Learned estimates of DFT results for real and hypothetical materials

| crystal | symmetry | case | functional | remark | result |
|---|---|---|---|---|---|
| amorphous As32Si21S47 | - | - | ML-r2SCAN+D3 | a learned potential made the glass | formation energy -0.33 eV/atom |
| LaCu3S3 | P-31m, no. 162 | - | ML-r²SCAN | - | electron effective mass 1.06 electron masses |
| Pd(001) deposited on N-terminated Ta2N(0001) | - | - | ML-r2SCAN+rVV10 | this method failed a lab check | work of separation 2.44 J/m² |
| interface of KTa0.25Sb0.75O3 with PbTi0.25Ge0.75O3, coherently strained to (001)-oriented KTa0.25Sb0.75O3 | - | - | an ML model of a dielectric-dependent hybrid+SOC | this method failed a lab check | electron barrier from the first layer into the second 0.89 eV |
| BaAg10Zn2 | Fmmm, no. 69 | - | ML-r²SCAN | - | phonon-limited resistivity at 300 K 14.2 μΩ cm |
| Mg3Al2F12 | Pnnm | Ti on Al's site | ML-HSE | further charges may be stable | transition level above valence band (0/-1) 7.78 eV |
| Bi | R-3m, no. 166 | dilute Ca impurity | ML-r2SCAN+rVV10 | - | heat of solution from its element -0.98 eV |
| MgGe2F6 | Pmn2_1, no. 31 | interchange of one Mg atom and one Ge atom, charge: 0 | ML-r²SCAN | - | energy to exchange two nearby atoms 1.10 eV |